Neural-network predictions (not calculations).

crystal	method	valence-band offset (GaS minus ZnSe) [eV]
cubic ZnSe(111)A with a hexagonal GaS(0001) overlayer	ML-r2SCAN+rVV10 with HSE06 band edges	-1.07